Values estimated by a neural network for materials that may not exist:

La2YNp2OsCl18 (P-1), H_{i} / an ML model of the study of a defect (r2SCAN+rVV10, against HSE06's band edges) (remark: further charges may be stable) / mid-gap defect formation energy in the most favourable chemical-potential limit 1.2 eV